Calculated results with some random noise added

{"compound": "wurtzite zinc oxide", "system": "P_i diffusion, 3+ charge state", "method": "approximate r2SCAN", "remark": "In r2SCAN a form with the displaced host atom further from the guest, or the host further rearranged, lies up to 0.3 eV below the lowest compact form; At the lowest form or the saddle a carrier is only weakly bound, and spreads over much of the supercell", "Em in the (0 0 1) plane [eV]": 1.6}
{"compound": "rutile germanium dioxide", "system": "strontium–vacancy pair moving on the germanium sublattice, 6- charge state", "method": "approximate r2SCAN", "remark": "The guest and the vacancy have formal charges of one sign, so they may repel, and be kept together only by the definition", "migration barrier along [1 1 0] [eV]": 2.42}